Machine-learning estimates, not calculations

Calculations on P-6m2 NbN(10-10) on Pm-3m LaMg(111) with estimated r2SCAN+rVV10 yield a work of separation of 2.36 J/m².
Calculations on Pb(111) on KMgF3(110) (cubic perovskite structure) with estimated r2SCAN+rVV10 (remark: this method failed a lab check: a work of adhesion's change between two substrates) yield a work of separation of 0.32 J/m².
Calculations on P-3m1 Mg3Sb2(0001) on F-43m BN(111)A with estimated r2SCAN+rVV10 yield a work of separation of 1.72 J/m².
With estimated r2SCAN+rVV10, we obtain for a Sc₂Se₃(001)/GaSb(110) stack a work of separation of 0.35 J/m².
With estimated r2SCAN+rVV10, we obtain for P63/mmc Mg(10-10) on Fm-3m KCl(100) (remark: this method failed a lab check: work of separation) a work of separation of 0.21 J/m².
With estimated r2SCAN+rVV10, we obtain for I4/mcm Mo5Si3(100) on Pnma TcP3(100) (remark: this method failed a lab check: work of separation) a work of separation of 3.63 J/m².
Calculations on a TiO(201̄)/CaHI(001) stack with estimated r2SCAN+rVV10 (remark: this method failed a lab check: work of separation) yield a work of separation of 0.49 J/m².
Calculations on a Ti₅Se₄(110)/TaNi₃(100) stack with estimated r2SCAN+rVV10 yield a work of separation of 2.25 J/m².
With estimated r2SCAN+rVV10, we obtain for an AlN(101̄0)/RbBr(100) stack a work of separation of 0.75 J/m².
Calculations on a Nb₄AlC₃(0001)/TaSi₂(101̄0) stack with estimated r2SCAN+rVV10 yield a work of separation of 4.06 J/m².
With estimated r2SCAN+rVV10, we obtain for Pnma PrScO3(001) on P4/nmm LaCuOSe(102) a work of separation of 1.2 J/m².
With estimated r2SCAN+rVV10, we obtain for a TiN(100)/HoHg(100) stack a work of separation of 2.11 J/m².